About these data: all values are estimated by a machine-learned model of the named method and are neither calculated nor measured. Some random noise has been added.

Question: For Na(110) on LaAlO3(10-10) with zirconium at an areal density of 9.3 nm^-2 between them (remark: this method failed a lab check: a work of adhesion's change between two substrates), what is the work of separation after relaxation in ML-predicted r²SCAN+rVV10? Answer: about 1.0 J/m^2.
System: P on Si's site next to Sb on Ge's site in zinc-blende SiGe (F-43m, an ordered alloy); functional: ML-predicted hybrid DFT (HSE06); binding energy (positive if they attract) (between neutral defects): 0.2 eV.
For the Mo_i-Bi_C complex in carbon (C) (Fd-3m, #227), the binding energy Eb (positive = bound) for neutral defects at the ML-predicted hybrid DFT (HSE06) level of theory is about 0.36 eV.
Density functional theory with ML-predicted DFT (r2SCAN) puts the segregation energy for NbCr2 on Si(001) with a single iron interstitial at the interface (remark: an idealized interface) at -3.0 eV.
The table lists the ML-predicted DFT (r2SCAN) film-substrate work of separation (including relaxation, with the impurity remaining on the surface where it is more stable) for the RuAl(110)/YB2(10-11) junction incorporating 6.3 atoms/nm² of fluorine (remark: not checked against measurements) as 0.9 J/m^2.
The ML-predicted hybrid DFT (HSE06) result for the binding energy for neutral pair from neutral constituents (positive if bound) of interstitial Mn next to interstitial Ta in zinc-blende GaAs (F-43m) is 1.5 eV.
If ML-predicted DFT (r2SCAN) is used for an overlayer of W(110) on tungsten carbide-structured TaN(10-10) with 4.7 oxygen atoms per square nanometre at the buried interface (remark: not checked against measurements), the resulting separation energy per unit area (after relaxation, impurity kept on the side that minimizes the energy) is 0.8 J/m^2.
If ML-predicted hybrid DFT (HSE06) is used for the (Re_C + Ti_C) complex in diamond (carbon), the resulting binding energy for neutral pair from neutral constituents (positive = bound) is 1.4 eV.
For a system consisting of a pair made of an oxygen self-interstitial and vanadium at the germanium position in rutile germanium oxide (P4_2/mnm, no. 136), the ML-predicted hybrid DFT (HSE06) binding energy (positive if they attract) (between neutral defects) is 2.47 eV.
Entry for a single aluminum atom replacing Si at the interface that Si(001) forms with amorphous ErLaO3 (remark: an idealized interface; a learned potential made the glass): ML-predicted DFT (r2SCAN) segregation energy per dopant atom = -0.6 eV.
Result for the palladium–chlorine complex (Pd_Ge–Cl_i) in Ge (germanium), ML-predicted hybrid DFT (HSE06) level, binding energy of the complex (positive if bound) for neutral defects: 1.18 eV.
The short answer is that the ML-predicted r²SCAN+rVV10 interfacial work of separation (both surfaces relaxed, impurity retained by the one that binds it more strongly) for Ag(111) bonded to NiGe(111) with 7.4 chlorine atoms per square nanometre in between (remark: this method has passed no lab check, and failed one on pairs that react) is 0.8 J/m^2.
The short answer is that the ML-predicted r²SCAN+rVV10 work of adhesion (energy per area to part the interface into relaxed surfaces, leaving the impurity where the energy is lower) for the CuPd(110)/Mo2N(001) boundary decorated with phosphorus at a dose of 5.5e14 cm^-2 (remark: this method has passed no lab check, and failed one on pairs that react) is 2.83 J/m^2.
